Estimates for ideal, clean interfaces

magnesium (0001) on top of gadolinium scandate (110) by surrogate r²SCAN+rVV10 (remark: this method failed a lab check: work of separation) => work of separation 1.06 J/m2
zinc (10-10) on top of nickel fluoride (100) by surrogate r²SCAN+rVV10 (remark: this method failed a lab check: work of separation) => work of separation 0.49 J/m2
ScNi2 (110) on top of barium stannate (110) by surrogate r²SCAN+rVV10 (remark: this method failed a lab check: work of separation) => work of separation 3.2 J/m2
ditungsten carbide (101) on top of scandium vanadate (100) by surrogate r²SCAN+rVV10 (remark: this method failed a lab check: work of separation) => work of separation 2.38 J/m2
Fm-3m LaS(100) on P4/mbm Mo3B2(201) by surrogate r²SCAN+rVV10 => work of separation 1.91 J/m2
Pb(111) on CaWO4(001) (scheelite structure) by surrogate r²SCAN+rVV10 (remark: this method failed a lab check: a work of adhesion's change between two substrates) => work of separation 0.31 J/m2
Pnma MoO3(100) on Pnma BaCu2S2(001) by surrogate r²SCAN+rVV10 => work of separation 0.72 J/m2
terbium (0001) on top of niobium gallium carbide (0001) by surrogate r²SCAN+rVV10 => work of separation 3.44 J/m2